Cs₂KYF₆ (Fm-3m) / ML-HSE06 / clamped-ion dielectric permittivity ε(∞): 2.1
Zn₃TeS₂ (P1) / ML-r2SCAN / clamped-ion dielectric permittivity ε(∞): 6.4